Estimates for ideal, clean interfaces

formula	method	remark	result
YbHg (110) on a ZrTe2 (0001) substrate	surrogate r2SCAN+rVV10	-	interface separation energy 1.21 J/m2
In(101) on BaO(001) (rock salt structure)	surrogate r2SCAN+rVV10	this method failed a lab check: a work of adhesion's change between two substrates	work of interfacial separation per unit area 0.74 J/m2